Estimates, from a fitted model

For each compound: ML-estimated Debye characteristic temperature [K]; ML-estimated mean atomic volume [Å³/atom]; ML-estimated compression modulus [GPa]; ML-estimated enthalpy of formation [eV/atom]; ML-estimated Vickers hardness [GPa]
TlBO3 [Cc, #9], 337 11.4 120 -1.7 5.00
Ag(NiSe)2, 220 16.8 80 -0.26 1.54
ScBRh2 [Fm-3m, #225], 445 12.9 218 -0.9 11.5
Sr5ZnAs, 176 41 20.3 -0.46 1.13
DyPRh, 281 17.4 142 -1.3 6.9
BaLi1.5Cd11.5, 204 23 44.1 -0.18 1.77
ScPtS, 284 17.3 130 -1.4 4.44
EuSnAg4, 186 21 67 -0.31 2.02